* CeO₂(111) [Fm-3m]/Sb₂Te₃(0001) [R-3m] interface: ML-r2SCAN+rVV10 with HSE06 band edges valence band offset of CeO₂ with respect to Sb₂Te₃ -2.38 eV